ML estimates for known or invented materials (not calculations)

CdRbSbBr₆ in P312 / ML-r²SCAN+rVV10 / hole DOS effective mass: 11.8 m0
NbPd6Cu in P4/mmm, neutral Nb vacancy, Nb-rich / ML-r²SCAN / formation energy without structural relaxation: 3.33 eV